Predictions of a model fitted to DFT for possibly hypothetical materials:

crystal; space group; system; theory; result
ScO; C2/m; (010) surface; ML-r2SCAN meta-GGA; fluorine adsorption energy calculated with the r²SCAN functional -3.18 eV
Rb4Cu24Ir3Pd3 (211); I-43d; -; an ML model of the study of adsorption in HSE06 (starting from r2SCAN's structures); energy of adsorption of HCOO from the Heyd–Scuseria–Ernzerhof (HSE06) functional -2.25 eV
Cd3Cu3AsP2 (10-11); P-3m1; -; an ML model of the study of adsorption in HSE06 (starting from r2SCAN's structures); S adsorption energy (HSE06) -0.28 eV
Rh8Ge5As3Se8 (001); P1; -; an ML model of the study of adsorption in HSE06+D4 (starting from r2SCAN+rVV10's structures); HSE06-D4 Ead of O 1.26 eV
Hf4Zr2Al2O7 (11-22); P-3m1; -; ML-r2SCAN meta-GGA; hydrogen adsorption energy calculated with the r²SCAN functional -1.01 eV
Hg4VSe8 (0001); P6_3/mmc; -; ML-r2SCAN meta-GGA; ΔE_ads(OH) at the r²SCAN level 0.92 eV
TaV3O10 (201); C222_1; -; an ML model of the study of adsorption in HSE06+D4 (starting from r2SCAN's structures); HSE06-D4 Ead of F 1.25 eV
VTi (310); Pm-3m; -; ML-RPBE; DFT-RPBE adsorption energy E_ads of H -0.83 eV
TiNb4Mo3; Im-3m; (411) surface; ML-RPBE; DFT-RPBE adsorption energy E_ads of S -3.15 eV
DyCoSi2 (001); Cmcm; -; ML-BEEF-vdW, on RPBE's structures; adsorption energy ΔE_O calculated with the BEEF-vdW functional -1.75 eV
IrPd12Pt12Cu7 (111); Pm-3m; -; ML-r2SCAN meta-GGA; ΔE_ads(H2O) at the r²SCAN level -0.81 eV
CsMn3O8 (010); P2_1/m; -; an ML model of the study of adsorption in HSE06 (starting from r2SCAN's structures); energy of adsorption of OH from the Heyd–Scuseria–Ernzerhof (HSE06) functional 1.83 eV